Estimates, from a fitted model

compound | ML-estimated static dielectric constant
Be4KSbO7 is 8.7
TaTiFeO6 is 37.9
Si2Au is 18.1
AgErO2 is 10.1
TiNdAsO6 is 20.4
Hg3SO4F is 12.6
TaGd3O7 is 24.7
potassium gallium sulfate (P2_1/c) is 6.4
RbC3 is 5.4
EuSbS3 is 22.9
Gd0.06Er0.94MnO3 is 17.5
Ni2S3O8 is 6.2
Hf0.25Zr0.25Ti0.25Cd0.0075Sn0.2425O2 is 27.5
MoCuBa2O6 is 22.9
In2LaClO4 is 15.2
Cs0.99Rb0.01Br is 6.6
In3Zn3TeP3O17 is 10.4
In0.6489Sb0.2781Te (Fm-3m) is 52
Ba2Ho0.92Al0.08NbCe0.018O6.036 is 38.0
InHF2 is 13.8
SnBaTeO6 is 9.5
PbZr0.8Ti0.2O3 is 111
SrBPO is 10.1
CoLaSe2S is 21.3
Mn0.04Cr0.96F2 is 5.7
Ca3.88Zn0.12Al2H22CO20 (P1) is 7.4
Sm0.89Nd0.11ScO3 is 23.5
Cr2PdO5 is 13.0
NbTiSmO6 is 33.5
Ta2YbCsO7 (Pmc2_1) is 28.0
Pr2Cs7Cl13 is 7.4
MnH6Si4Se4O2 is 5.8